ML-r²SCANh predicts that monoclinic CdCoAlSiAs4 (space group C2/m, monoclinic) has a static dielectric constant of 15.